Estimates, from a fitted model

ML-estimated volume per atom [Å³]
BaH4C4S6, 17.43
Cl2 K1 O3 S1 Tm1, 21.3
Na1 Se2 Tb1, 25.8
C7HTbF2NO5, 12.74
In3AgAs2O2, 19.46
Nb2 Pr1 Re4, 17.84
C2 I8 Mn1, 36.8
As2 Ba1 O8 W1, 14.72
Cs2 O6 P1 Sb1, 18.32
monochlorosilane (SiH3Cl), 16.20
Ir1 Sb1 Te1 (P2_13, No. 198), 21.6
Cu2 Lu6 Sn1, 24.3
W3C9Se2O9, 17.73
Cs2Ir(IBr2)2, 36.0
ordered K0.5Cs3.5CoO3, 26.6
Ba4 Cu3 Gd1 O9, 15.28
B1 Br3 H4 Mn6 O2 W1, 15.21
Eu5In3, 34.9
ordered Mg0.5Cd0.5Se, 27.0
Dy1 Ge1 Se1, 22.4
Mn5Se4Br2O12, 15.72
Ag1 Ga1 O4 Sm1 (P4/nmm, No. 129), 12.70
Na2 O2 S3, 18.92
Sr0.15Ba0.85BiBS4, 24.4